Estimates, from a fitted model

For each compound: ML-estimated elastic constant C12 [GPa]; ML-estimated T_m [K]; ML-estimated Debye temperature Θ_D [K]; ML-estimated volume per atom [Å³]; ML-estimated bulk modulus [gigapascals]
Cs3Sb0.49Bi1.51Cl9 9.4, 928, 145, 33.4, 14.2
PrHo2H9 33.0, 1334, 415, 10.11, 79
Na2CoF5 27.3, 947, 365, 12.60, 39.7
Co0.02Ti0.98 87, 1760, 396, 17.42, 105
Ca2.99Mg0.01Tb1.96Al0.04Si3O12 76, 2048, 556, 12.67, 130
Ca2.99Mg0.01Fe1.99Al0.01Si3O12 89, 1821, 726, 10.96, 156
Ti0.99Zr0.01O2 167, 2076, 756, 10.64, 209